Neural-network predictions for real and hypothetical materials

Crystal & Space group & Case & Method & Frequency at 50% cumulative lattice thermal conductivity [1/cm] \\
\hline
K2SrP4O12 & Imm2 & at 300 K & ML-DFT (r2SCAN) & 51 \\
ThZnSe₃ & Cmcm, no. 63 & 300 K & ML-r2SCAN+rVV10 & 37 \\
Na2VO2(PO4) & Pna21 & at 300 K & ML-DFT (r2SCAN) & 48 \\
Mg3TeSe2 & P321 & at 300 K & ML-r2SCAN+rVV10 & 37 \\
Co₃Sb₄O₆F₆ & R3, no. 146 & 300 K & ML-r2SCAN+U & 41 \\
Al₆Ca₄O₁₂Se & I4̄3m, no. 217 & 300 K & ML-DFT (r2SCAN) & 75 \\
NiBiO₂F & P4mm, no. 99 & 300 K & ML-r2SCAN+rVV10 & 50 \\
TiNpSrO₆ & P3̄1c, no. 163 & 300 K & ML-r2SCAN+U & 51 \\
HgAg₉ZnAlS₈ & Cm, no. 8 & 300 K & ML-DFT (r2SCAN) & 28 \\
CuFeLi₃Ge₂Se₇ & Pna2₁, no. 33 & 300 K & ML-DFT (r2SCAN) & 29 \\
ThGe₂O₆ & P3̄1m, no. 162 & 300 K & ML-DFT (r2SCAN) & 74 \\
Mg3(BS3)2 & P21212 & at 300 K & ML-DFT (r2SCAN) & 52 \\
Ba2AcAg5S6 & C2/m & at 300 K & ML-DFT (r2SCAN) & 29 \\
La₂O₄ & C2/m, no. 12 & 300 K & ML-DFT (r2SCAN) & 68 \\
potassium hexahydroxostannate & Amm2, no. 38 & 300 K & ML-DFT (r2SCAN) & 51 \\
ordered Mg₃As₁.₅P₀.₅ & P3̄m1, no. 164 & 300 K & ML-r2SCAN+rVV10 & 59 \\
Cr₂PO₄Br & Ccc2, no. 37 & 300 K & ML-r2SCAN+U & 70 \\
ScHfO₃ & P2₁/c, no. 14 & 300 K & ML-r2SCAN+U & 56 \\
NaMn(CN)3 & R-3 & at 300 K & ML-DFT (r2SCAN) & 60 \\
MnAs₂O₆ & C2/c, no. 15 & 300 K & ML-r2SCAN+U & 61 \\
Sc15GdO24 & C2 & at 300 K & ML-DFT (r2SCAN) & 72 \\
Hf₂Ca₃GeN₆ & P2₁/c, no. 14 & 300 K & ML-DFT (r2SCAN) & 66 \\
GaRbTe₂ & C2/c, no. 15 & 300 K & ML-r2SCAN+rVV10 & 25 \\
V₂PdO₆ & C2/c, no. 15 & 300 K & ML-r2SCAN+U & 63 \\